At the ML-r²SCAN shifted to the HSE06 gap level, GdRh(SeO3)3 [P212121] shows a 589 nm birefringence of 0.054.
At the ML-r²SCAN level, tetragonal AlPd6W [P4/mmm, #123] shows a net magnetic moment μ of 0.001 μ_B/atom.
According to ML-r²SCAN, ScNbO4 [C2/c] has a net magnetic moment μ of 0.000 μ_B/atom.
According to ML-r²SCAN+rVV10, MgBa3O4 [P-1] has a net magnetic moment μ of 0.000 μ_B/atom.
At the ML-r²SCAN level, monoclinic Au2Zn8Tl [C2/m, #12] shows a ħω_p (intraband, unscreened) of 6.93 eV.
According to ML-r²SCAN, trigonal ScPt5Ga7 [P3m1, #156] has an elastic modulus of 114 GPa.
At the ML-r²SCAN level, orthorhombic Nd2P4O13 [C2221, #20] shows a maximum e31,f of 0.054 C/m².
According to ML-r²SCAN, Ca3ZnAl3Ge2 [P-62m] has an imaginary relative permittivity (2nk) at 633 nm of 30.3.
According to ML-r²SCAN+rVV10, a film of Cu (001) on ZrSi2 (001) (C49 structure) has an equilibrium interface separation deq of 1.65 Å.
At the ML-r²SCAN level, monoclinic MgAl2Ti3O10 [Cm, #8] shows an elastic constant C33 of 314 GPa.
At the ML-r²SCAN shifted to the HSE06 gap level, monoclinic SrSeO3 [P21/c, #14] shows a linear absorption coefficient (direct transitions, 589 nm) of 0.0 per μm.
According to ML-r²SCAN, monoclinic LaHg2Sn2 [C2/m, #12] has a predicted electronic band gap Eg with SOC included of 0.00 eV.